Approximate values from a learned model

[ML-r²SCAN] Ba2HfOS3 (Pnma): clamped-ion dielectric permittivity ε(∞) = 4.9
[ML-HSE] triclinic C38H16Cl8O4S4 (P-1, #2): clamped-ion dielectric permittivity ε(∞) = 3.4